Learned estimates of DFT results for materials that may not exist

According to ML-r²SCAN+rVV10, Cu (111)/MnP-type PdSi (111) (remark: this method failed a lab check) has a work of separation of 2.9 J/m².
According to ML-DFT-r2SCAN, Sc4MoRu5 (P4/mmm, No. 123) has a predicted band gap of 0.0 eV.
According to ML-DFT-r2SCAN, the Pt_Sr + Sr_Pt antisite pair in Sr2PtGe2 (C2/m, No. 12) (charge: 0) has an energy to exchange two nearby atoms of 3.6 eV.
At the ML-DFT-r2SCAN level, the HfSn/GaN (10-10) interface shows an interface energy of -0.2 J/m².